Task: estimate the ML-r2SCAN+rVV10 result for La6I2Te3O (C2/m).
Answer: plasma frequency 1.92 eV

Task: estimate the ML-r2SCAN with HSE06 band edges result for the diamond(001)/YAg interface (remark: this method failed a lab check).
Answer: electron barrier 4.45 eV